We used a machine-learned model to estimate what the named method would give for every value below; these are not calculations or measurements. Some random noise has been added.

The surrogate r2SCAN value of the solute segregation energy (energy with the dopant at its preferred interface site less that with it in the semiconductor) for a substitutional Sb atom at the interface between La3In (relaxed from COD 1538828) and Si(001) (remark: an idealized interface) is -0.7 eV.
The short answer is that the surrogate HSE06 full dissociation energy (cost of separating the cluster into a vacancy and individual dopants, all neutral) for a monovacancy with one Bi and three In substituted in its first shell in silicon is 6.83 eV.
Entry for an extra Ru atom between lattice sites paired with the P-on-O substitution at nearest-neighbour distance in zircon, ZrSiO4: surrogate HSE06 neutral-pair binding energy = 4.8 eV.
Here the neutral complex binding energy for F substituting for Se adjacent to Ti on the Zn sublattice in ZnSe (F-43m) is given by surrogate HSE06 as 1.75 eV.
Question: For a vacancy decorated with three P and one N on adjacent substitutional sites in germanium, what is the cluster binding energy (isolated neutral vacancy and dopants minus the neutral cluster) in surrogate HSE06? Answer: 5.7 eV.
